Values estimated by a neural network (not simulated directly)

ML-DFT (r2SCAN) gives SrV2Te6 (space group P-31m) a shear-wave speed c_s of 1.4 km s⁻¹.

ML-DFT (r2SCAN) gives Cs2Au3Mg (space group Pmma) a shear-wave speed c_s of 1.16 km s⁻¹.

ML-DFT (r2SCAN) predicts that BaGeN₂ (space group Cmce) has a shear-wave speed c_s of 2.3 km s⁻¹.

ML-DFT (r2SCAN) gives ScCoZn₂ (space group Cmcm) a shear-wave speed c_s of 2.2 km s⁻¹.